Predictions of a model fitted to DFT for possibly hypothetical materials (not first-principles results)

| crystal | symmetry | method | saturation magnetization [T] |
|---|---|---|---|
| Nb8Zn9Cu9Cl4O36 | P-1, triclinic | ML-r²SCAN+U | 0.011 |